A fitted model's guesses for materials that may not exist.

FeCo10AgGe2O22 in C2/c; ML-r2SCAN+U; hole eff. mass: 7 m_0
amorphous Cu50N25W25; ML-r2SCAN (remark: a learned potential made the glass); formation energy: 0.2 eV/atom
fcc Ga, single scandium impurity atom; ML-r2SCAN; solution energy referenced to the solute's elemental chemical potential: -1.5 eV
FeScGe2O7 in C2, #5; ML-r2SCAN+U; enthalpy of formation: -2.3 eV/atom
scandium titanium sulfide Sc9Ti3S16 in P63/m, #176, S diffusing interstitially, path: the easiest; ML-r2SCAN on a learned potential's paths; activation energy for migration: 0.9 eV
Ga4GeO8 in C2/m, #12, Ga–Ge antisite pair, charge: 0; ML-r2SCAN; swap energy ΔE_swap for two nearby atoms: 0.3 eV
film of Ta2AlC on ZnTe(110); ML-r2SCAN with HSE06 band edges (remark: this method failed a lab check); Schottky barrier Φ_n: 0.8 eV
orthorhombic Bi2SiO5 in Cmc21, #36, Al-on-Si substitution (Al_Si), in the growth that favours it most; ML-r2SCAN with HSE06 band edges (remark: further charges may be stable); formation energy ΔE_f with the Fermi level at the center of the bandgap: -0.2 eV
Li4Fe3Si6Pd3 in Imm2, #44; ML-r2SCAN; estimated band gap: 0.0 eV
potassium lithium platinum chloride KLiPtCl6 in P312, #149; ML-HSE06; estimated band gap: 3.5 eV
Y2Cu3Sn6 in I4mm, (112) surface; ML-r2SCAN; surface energy per unit area: 0.7 J m⁻²
(131)-oriented intermetallic HfSn2 surface in Fddd, #70; ML-r2SCAN; ΔE_COOH* (r2SCAN): -2.0 eV